Machine-learning estimates, not calculations

crystal, functional, remark, work of separation [J m⁻²]
Ir(111) on top of MgCO3(10−14) (calcite structure), ML-estimated r2SCAN+rVV10, this method failed a lab check: a work of adhesion's change between two substrates, 0.59
ZrO2(100) [P42/nmc] deposited on TeO3(01-12) [R-3c], ML-estimated r2SCAN+rVV10, -, 1.47
P63/mmc Hf(10-10) on Fddd TiSi2(001), ML-estimated r2SCAN+rVV10, -, 3.8
Pm-3n Cr3Si(111) on I4/mmm MoSi2(001), ML-estimated r2SCAN+rVV10, -, 4.69
HoRh(111) [Pm-3m] deposited on SiO2(01-11) [P3221], ML-estimated r2SCAN+rVV10, this method failed a lab check: work of separation, 2.55
ZrW2(100) [Fd-3m] deposited on LaSb(100) [Fm-3m], ML-estimated r2SCAN+rVV10, -, 2.37
Zn(0001) on PbWO4(101) (scheelite structure), ML-estimated r2SCAN+rVV10, this method failed a lab check: a work of adhesion's change between two substrates, 0.45
P4/mbm Hf3Ge2(100) on Pnma Co2Si(100), ML-estimated r2SCAN+rVV10, -, 5.62
Pm-3m Pd3Sn(100) on P63/mmc V2GaC(0001), ML-estimated r2SCAN+rVV10, -, 4.73
Ta2Te3(20-1) [C2/m] deposited on NiAs(10-10) [P63/mmc], ML-estimated r2SCAN+rVV10, -, 0.46
I41md NbP(101) on Cmcm NbB(010), ML-estimated r2SCAN+rVV10, -, 4.28
Zr(10-10) [P63/mmc] deposited on C(0001) [P63/mmc], ML-estimated r2SCAN+rVV10, -, 1.06
ZrS3(001) [P21/m] deposited on InGaAs2(100) [P-4m2] [zincblende (110)], ML-estimated r2SCAN+rVV10, -, 0.26
ThN(100) [Fm-3m] deposited on BaNb4O6(100) [P4/mmm], ML-estimated r2SCAN+rVV10, -, 2.41
LaH2(111) [Fm-3m] deposited on YGe(010) [Cmcm], ML-estimated r2SCAN+rVV10, -, 1.63
Na3OCl(110) [Pm-3m] deposited on TlI(001) [Cmcm], ML-estimated r2SCAN+rVV10, -, 0.73
4H SiC(0001)A on P-3m1 SrMg2N2(0001), ML-estimated r2SCAN+rVV10, -, 2.81
BaAg5(10-10) [P6/mmm] deposited on PtGe2(010) [Pnnm], ML-estimated r2SCAN+rVV10, -, 2.03
Rh(110) [Fm-3m] deposited on MgTe(10-10) [P63mc], ML-estimated r2SCAN+rVV10, this method failed a lab check: work of separation, 2.09
PtGe2(101) [Pnnm] deposited on MnBi(10-10) [P63/mmc], ML-estimated r2SCAN+rVV10, -, 1.47
P63mc CdS(0001)B on P63/mmc BN(0001), ML-estimated r2SCAN+rVV10, -, 0.31
I4/mmm TaNi2(001) on Fm-3m Cs2PbCl6(100), ML-estimated r2SCAN+rVV10, this method failed a lab check: work of separation, 0.6
Ta2Se(001) [P4/nmm] deposited on Li2CN2(101) [I4/mmm], ML-estimated r2SCAN+rVV10, this method failed a lab check: work of separation, 0.35
Fe(110) on top of BaSO4(100) (baryte structure), ML-estimated r2SCAN+rVV10, this method failed a lab check: a work of adhesion's change between two substrates, 0.71
Im-3m Ta(110) on Pnma TcP3(100), ML-estimated r2SCAN+rVV10, this method failed a lab check: work of separation, 4.14
LaH2(110) [Fm-3m] deposited on KErTe2(10-14) [R-3m], ML-estimated r2SCAN+rVV10, this method failed a lab check: work of separation, 0.87
Th(111) [Fm-3m] deposited on ScPt(111) [Pm-3m], ML-estimated r2SCAN+rVV10, -, 2.97
MoN(11-20) [P63mc] deposited on ThRh3(111) [Pm-3m], ML-estimated r2SCAN+rVV10, -, 4.06
Os(0001) [P63/mmc] deposited on V3Sn(100) [Pm-3n], ML-estimated r2SCAN+rVV10, -, 4.77
BaAg5(10-10) [P6/mmm] deposited on CuAu(001) [P4/mmm], ML-estimated r2SCAN+rVV10, -, 2.55
Pnma Nb2C(201) on P6/mmm TaB2(10-12), ML-estimated r2SCAN+rVV10, -, 4.17
Gd2BiO2(103) [I4/mmm] deposited on TiN(100) [Fm-3m], ML-estimated r2SCAN+rVV10, -, 1.26